Approximate values from a learned model for possibly hypothetical materials:

When Al2Au2O5Sr3 (space group I2_13, #199) (temperature: 300) is calculated with ML-r2SCAN, the directionally averaged lattice thermal conductivity κ_l at 300 K for a monoisotopic composition (Peierls–Boltzmann equation, r2SCAN) is 0.90 W/m·K. We ran ML-r2SCAN+rVV10 on Cd2HgBe7Se10 (space group P-4m2) (temperature: 300) and found that its directionally averaged lattice thermal conductivity κ_l at 300 K for a monoisotopic composition (Peierls–Boltzmann equation, r2SCAN) is 5.7 W/m·K. We ran ML-r2SCAN+U on AlBiMoO6 (space group Pna2_1, #33) (300 K) and found that its monoisotopic lattice thermal conductivity is 2.52 W/m·K. When Ce2CoSe4 (space group P21) is calculated with ML-r2SCAN, the directionally averaged lattice thermal conductivity κ_l at 300 K for a monoisotopic composition (Peierls–Boltzmann equation, r2SCAN) is 0.91 W/m·K. We ran ML-r2SCAN on Ge3Li2O4P4Zn3 (space group P-4, #81) (temperature: 300) and found that its directionally averaged lattice thermal conductivity κ_l at 300 K for a monoisotopic composition (Peierls–Boltzmann equation, r2SCAN) is 12.9 W/m·K. When AlCoGeS4 (space group I-4, #82) (300 K) is calculated with ML-r2SCAN, the monoisotopic lattice thermal conductivity is 10.2 W/m·K. When Cu2MgSnS4 (space group I-42m) (at 300 K) is calculated with ML-r2SCAN, the monoisotopic lattice thermal conductivity is 6.1 W/m·K. When Fe5Li5O35P6V4 (space group Cc, #9) (300 K) is calculated with ML-r2SCAN, the monoisotopic lattice thermal conductivity is 2.40 W/m·K. We ran ML-r2SCAN+rVV10 on Cs6Sn3Ge3Te4Se9 (space group P-1) and found that its directionally averaged lattice thermal conductivity κ_l at 300 K for a monoisotopic composition (Peierls–Boltzmann equation, r2SCAN) is 0.258 W/m·K. When Mg3Cd3In2Sb6Se15S3 (space group P21) is calculated with ML-r2SCAN, the directionally averaged lattice thermal conductivity κ_l at 300 K for a monoisotopic composition (Peierls–Boltzmann equation, r2SCAN) is 0.87 W/m·K. When H4MgSr (space group Cmcm, #63) (300 K) is calculated with ML-r2SCAN, the monoisotopic lattice thermal conductivity is 3.7 W/m·K. When BK2Se3Tl (space group P2_1/m, #11) (300 K) is calculated with ML-r2SCAN+rVV10, the monoisotopic lattice thermal conductivity is 0.36 W/m·K. When KRbSb8Tl2 (space group Pmn2_1, #31) is calculated with ML-r2SCAN+rVV10, the directionally averaged lattice thermal conductivity κ_l at 300 K for a monoisotopic composition (Peierls–Boltzmann equation, r2SCAN) is 0.47 W/m·K. When CuLa5O10Tb (space group Ibam, #72) (300 K) is calculated with ML-r2SCAN, the monoisotopic lattice thermal conductivity is 3.3 W/m·K. When La2O32Sr29 (space group I4/mmm, #139) is calculated with ML-r2SCAN, the directionally averaged lattice thermal conductivity κ_l at 300 K for a monoisotopic composition (Peierls–Boltzmann equation, r2SCAN) is 4.8 W/m·K. We ran ML-r2SCAN+D4 on Po2Sn (space group P4_2/nmc, #137) and found that its directionally averaged lattice thermal conductivity κ_l at 300 K for a monoisotopic composition (Peierls–Boltzmann equation, r2SCAN) is 1.52 W/m·K. When Cu2FeO4Sn (space group P2/m, #10) (300 K) is calculated with ML-r2SCAN+U, the monoisotopic lattice thermal conductivity is 17.0 W/m·K. We ran ML-r2SCAN on NbO4Y (space group P2/c, #13) (300 K) and found that its monoisotopic lattice thermal conductivity is 6.5 W/m·K. We ran ML-r2SCAN on BaCd2Sb2 (space group Pc, #7) (temperature: 300) and found that its directionally averaged lattice thermal conductivity κ_l at 300 K for a monoisotopic composition (Peierls–Boltzmann equation, r2SCAN) is 0.89 W/m·K. We ran ML-r2SCAN+rVV10 on BaSr2Te3 (space group Immm, #71) (300 K) and found that its monoisotopic lattice thermal conductivity is 6.2 W/m·K. We ran ML-r2SCAN+U on FeLiO4Ti (space group Imma, #74) (300 K) and found that its monoisotopic lattice thermal conductivity is 7.5 W/m·K. When N5Se4 (space group P2_1/c, #14) (300 K) is calculated with ML-r2SCAN, the monoisotopic lattice thermal conductivity is 0.90 W/m·K. When spinel Cr2MgS4 (300 K) is calculated with ML-r2SCAN, the monoisotopic lattice thermal conductivity is 21.4 W/m·K. We ran ML-r2SCAN on AsCuK2 (space group Cmcm, #63) and found that its directionally averaged lattice thermal conductivity κ_l at 300 K for a monoisotopic composition (Peierls–Boltzmann equation, r2SCAN) is 1.41 W/m·K.